Estimates for ideal, clean interfaces

Calculations on Pnnm NiSb2(110) on P-4m2 AlInP2(100) [zincblende (110)] with surrogate r²SCAN+rVV10 (remark: this method failed a lab check: work of separation) yield a work of separation W_sep of 1.2 J/m2. With surrogate r²SCAN+rVV10, we obtain for the cubic LaRu2(100)/cubic HfC(100) interface a work of separation W_sep of 2.6 J/m2. With surrogate r²SCAN+rVV10, we obtain for the cubic LiBr(100)/monoclinic ZnAs2(100) interface a work of separation W_sep of 0.3 J/m2. Calculations on the monoclinic Ga2O3(100)/chalcopyrite CuAlTe2(001) interface with surrogate r²SCAN+rVV10 yield a work of separation W_sep of 0.2 J/m2. Calculations on I-42d AgGaTe2(101) on Pnma Sb2S3(100) with surrogate r²SCAN+rVV10 yield a work of separation W_sep of 0.2 J/m2. Calculations on the orthorhombic Sb2S3(100)/tetragonal BaO2(001) interface with surrogate r²SCAN+rVV10 yield a work of separation W_sep of 0.3 J/m2. Calculations on the α-Th(100)/tetragonal Ba2SnO4(001) interface with surrogate r²SCAN+rVV10 (remark: this method failed a lab check: work of separation) yield a work of separation W_sep of 1.1 J/m2. With surrogate r²SCAN+rVV10, we obtain for the orthorhombic RuAs2(101)/tetragonal GeO2(100) interface a work of separation W_sep of 0.8 J/m2. Calculations on the CsCl-type NdCd(110)/cubic GaAs(110) interface with surrogate r²SCAN+rVV10 (remark: this method failed a lab check: work of separation) yield a work of separation W_sep of 1.9 J/m2. Calculations on P6/mmm LaCu2(0001) on P63/mmc Ti3Al(0001) with surrogate r²SCAN+rVV10 yield a work of separation W_sep of 3.4 J/m2. With surrogate r²SCAN+rVV10, we obtain for Be(0001) on BN(110) (zinc blende structure) (remark: this method failed its lab check) a work of separation W_sep of 1.5 J/m2. Calculations on the tetragonal Sn(110)/monoclinic Gd3BiO3(001) interface with surrogate r²SCAN+rVV10 (remark: this method failed a lab check: work of separation) yield a work of separation W_sep of 0.8 J/m2. With surrogate r²SCAN+rVV10, we obtain for I41/amd Mo2N(001) on P-3m1 SrMg2Sb2(0001) (remark: this method failed a lab check: work of separation) a work of separation W_sep of 1.4 J/m2. Calculations on the trigonal GeO2(10-10)/orthorhombic SrCO3(001) interface with surrogate r²SCAN+rVV10 yield a work of separation W_sep of 1.4 J/m2. Calculations on the orthorhombic antiperovskite Sr3SiO(100)/cubic K2SnCl6(110) interface with surrogate r²SCAN+rVV10 yield a work of separation W_sep of 1.4 J/m2. With surrogate r²SCAN+rVV10, we obtain for the bcc Na(100)/tetragonal SrS2(112) interface (remark: this method failed a lab check: work of separation) a work of separation W_sep of 1.4 J/m2. Calculations on Pm-3m ZrRh3(110) on P4/nmm CaHCl(001) with surrogate r²SCAN+rVV10 (remark: this method failed a lab check: work of separation) yield a work of separation W_sep of 0.8 J/m2. With surrogate r²SCAN+rVV10, we obtain for the tetragonal CoSn2(100)/rutile IrO2(110) interface a work of separation W_sep of 2.1 J/m2. Calculations on the cubic HfRu(111)/cubic MgPd(111) interface with surrogate r²SCAN+rVV10 yield a work of separation W_sep of 4.5 J/m2. With surrogate r²SCAN+rVV10, we obtain for P213 PdGa(100) on Pm-3m Ba3SnO(100) a work of separation W_sep of 1.7 J/m2. With surrogate r²SCAN+rVV10, we obtain for the orthorhombic Co2Si(101)/orthorhombic TlI(111) interface (remark: this method failed a lab check: work of separation) a work of separation W_sep of 1.2 J/m2. Calculations on the cubic InAs(110)/rhombohedral InF3(10-14) interface with surrogate r²SCAN+rVV10 yield a work of separation W_sep of 1 J/m2. With surrogate r²SCAN+rVV10, we obtain for the bcc V(110)/hexagonal Ru(10-10) interface a work of separation W_sep of 6 J/m2. Calculations on the cubic TmAu(110)/tetragonal Sr4As2O(101) interface with surrogate r²SCAN+rVV10 (remark: this method failed a lab check: work of separation) yield a work of separation W_sep of 1.2 J/m2.